Q: What does ML-r²SCAN give for Ba₂SrWO₆ [Pbcn] (remark: without LO-TO splitting)?
A: The top zone-centre optical mode is 825 cm^-1.

Q: What does ML-r2SCAN+rVV10 give for a PdNdBi(010) slab [Pnma]?
A: The work function Φ is 3.72 eV.

Task: estimate the ML-r²SCAN result for the (112) surface of BaPdInGe2 [I4mm].
Answer: work function Φ 3.59 eV

Task: estimate the ML model of a dielectric-dependent hybrid + SOC result for NaNbO3/SrSnO3 on NaTa0.75Sb0.25O3(001) (remark: this method failed a lab check).
Answer: band offset CBM(second layer) − CBM(first layer) 0.74 eV